Q: What does ML-r²SCAN give for NbIr2Zr6 [R3c]?
A: The predicted band gap is 0.0 eV.